ML estimates for known or invented materials (not simulated directly):

ML-r2SCAN and HSE06 gives BaSrCu₂O₄ (space group Amm2, no. 38) a highest longitudinal-optic (LO) polar mode frequency of 649 cm⁻¹.
ML-r2SCAN gives HfCoAl₅ (space group P4/mmm, no. 123) an avg. Im ε_inter for λ from 800 to 2500 nm of 21.1.